Machine-learning estimates, not calculations

Vacancy-mediated arsenic diffusion on the oxygen sublattice in polar orthorhombic hafnia (singly negative) was studied in ML-predicted HSE06 hybrid DFT, where its migration barrier equals 3.17 eV.